## Ti21Mn3AlGa7N4 (P4/mmm), (100) surface
ML-DFT (r2SCAN) results
surface energy per unit area: 1.95 J/m²

## Ge2MgCaSe4 (I-4, no. 82), vacant magnesium site, at the allowed chemical potentials that minimize its formation energy
ML-r2SCAN with HSE06 band edges results
remark: further charges may be stable
formation energy for EF in the middle of the band gap: -0.25 eV

## a-B2O3 on top of GaSb
ML-r2SCAN with hybrid band edges results
remark: a learned potential made the glass; this method failed a lab check
conduction band discontinuity ΔEc (positive if higher in B2O3): 4.27 eV

## indium gallium antimonide InGa3Sb4 (P-42_1m, no. 113)
ML-r2SCAN+rVV10 results
effective mass of a hole (m*h): 0.305 m_e

## scandium orthoborate (R-3c, no. 167)
ML-r2SCAN0 results
static dielectric constant: 11.4

## Pb2ZrTiO6(110) [perovskite (100)]/cubic SrZrO3(100) interface
ML-r2SCAN+rVV10 results
remark: this method failed a lab check
interfacial work of separation: 2.95 J/m²

## Bi2Te3 monolayer supported on graphite
ML-r2SCAN+rVV10 results
unrelaxed interfacial cleavage energy: 0.26 J/m²

## Pd(111) on a Na2O(111) (antifluorite type) substrate
ML-r2SCAN+rVV10 results
remark: this method failed a lab check
interfacial work of separation: 0.73 J/m²

## amorphous Al48Si37Sc15 oxide
ML-hybrid DFT (HSE06) results
remark: a learned potential made the glass
estimated band gap including tail states: 5.58 eV

## tin niobium oxide SnNbO2 (P6_3/mmc, no. 194), neutral vacant niobium site, Nb-rich limit
ML-DFT (r2SCAN) results
formation energy E_f: 4.74 eV

## Al2Zn2O5 (C2/m)
ML-r2SCAN+U results
electron band mass: 0.34 m_e

## CaY2Te2Se2 (P2/m, no. 10)
ML-r2SCAN+rVV10 results
remark: without LO-TO splitting
highest Γ-point phonon frequency: 221 cm⁻¹